Q: What does ML-r2SCAN+rVV10 give for Zn(0001) on top of ZrC(110) (remark: this method failed a lab check)?
A: The work of separation is 2.9 J/m².

Q: What does ML-HSE06 + SOC give for the interface of In0.5625Al0.1875Ga0.25As with In0.625Al0.375As0.875P0.125, coherently strained to (001)-oriented InAs0.6875P0.3125 (remark: this method failed a lab check)?
A: The hole barrier from the first layer into the second is 0.1 eV.

Task: estimate the ML-r²SCAN result for Nb4VMo3 (Pmmm).
Answer: shear modulus 66 GPa

Task: estimate the ML-r2SCAN+rVV10 with HSE06 band edges result for Ru(0001) on top of La2SiO5(−101).
Answer: electron barrier 2.8 eV

Q: What does ML-HSE06 give for CuMgP2O7 (C2)?
A: The predicted band gap is 4.0 eV.

Task: estimate the ML-r2SCAN with HSE06's shift result for amorphous As29Ge23Al48 (remark: a learned potential made the glass; this method failed a lab check).
Answer: predicted Tauc gap 1.5 eV

Task: estimate the ML-HSE06 + SOC result for In0.125Al0.875P/Ge on Si0.78125Ge0.21875(001) (remark: this method failed a lab check).
Answer: electron barrier from the first layer into the second 0.4 eV

Q: What does ML-r²SCAN give for the (114) surface of Ga2TiPt3 (Immm)?
A: The work function is 4.6 eV.

Q: What does ML-r²SCAN give for the (11-20) surface of Pt2VSe6 (R3m)?
A: The surface energy is 0.7 J/m².

Q: What does ML-r²SCAN give for the (21-31) surface of Mg5Si3N (P63/mcm)?
A: The work function is 3.7 eV.

Task: estimate the ML-r²SCAN result for Ba2Ca3Mg3NiSn4 (P21/m).
Answer: plasma frequency 1.2 eV

Task: estimate the ML-GW (G0W0@HSE06) result for AcBiO3 (R3c).
Answer: predicted band gap 4.9 eV

Task: estimate the ML-r2SCAN+rVV10 with HSE06 band edges result for Pd(001) on KCl(001) (rock salt structure).
Answer: electron barrier 2.8 eV

Q: What does ML-HSE06 give for BaHo2Se4 (Pnma) (remark: 4f levels left out)?
A: The predicted band gap is 2.1 eV.

Q: What does ML-r2SCAN+rVV10 give for a bilayer of InO(OH) (remark: this method failed a lab check)?
A: The work of separation is 0.69 J/m².

Q: What does ML-r²SCAN give for TcAl2 (I4/mmm)?
A: The formation energy is -0.5 eV per atom.

Task: estimate the ML-r2SCAN+rVV10 with HSE06 band edges result for cubic C(111) with a hexagonal PtSn(10-10) overlayer, fit 2 (remark: this method failed a lab check).
Answer: electron barrier 4.2 eV

Task: estimate the ML-PBEsol result for Ba8Zr12Ga5N8 (Pmm2).
Answer: shear modulus 31 GPa

Q: What does ML-r²SCAN give for the (100) surface of InScO3 (Pnma)?
A: The ionization potential is 6.5 eV.

Q: What does ML-r²SCAN give for the (01-12) surface of Y4MgZr12Al4Zn (P3m1)?
A: The work function is 3.5 eV.

Task: estimate the ML-r2SCAN with HSE06 band edges result for the Ag_i defect in Ag2SiSe3 (P21/c) (remark: further charges may be stable).
Answer: transition level above valence band (+1/0) 1.7 eV

Task: estimate the ML-rev-vdW-DF2 result for Dy3CoGaS7 (R-3m) (remark: 4f levels left out).
Answer: predicted band gap 0.1 eV

Q: What does ML-r2SCAN+D4 give for Zr6FeAg2 (P-62m)?
A: The formation energy is 0.0 eV per atom.

Q: What does ML-r2SCAN+rVV10 give for Rb2KUTe4 (P2/m)?
A: The shear modulus is 10 GPa.